Predictions of a model fitted to DFT for known or invented materials:

tetragonal Nb5Si3(100) with a 1:2 ordered perovskite Ba3MgNb2O9(01-11) overlayer / ML-r2SCAN+rVV10 (remark: this method failed a lab check) / work per unit area to separate the interface into two free surfaces: 2.4 J/m^2
P63/mmc Ti3SiC2(0001) on P-6m2 GaSe(0001) / ML-r2SCAN+rVV10 (remark: this method failed a lab check) / work per unit area to separate the interface into two free surfaces: 2.0 J/m^2
tetragonal NaMgAs(001) with a fcc Cu(111) overlayer / ML-r2SCAN+rVV10 (remark: this method failed a lab check) / work per unit area to separate the interface into two free surfaces: 0.8 J/m^2
orthorhombic perovskite YScO3(001) with a cubic LaSb(100) overlayer / ML-r2SCAN+rVV10 (remark: this method failed a lab check) / work per unit area to separate the interface into two free surfaces: 1.0 J/m^2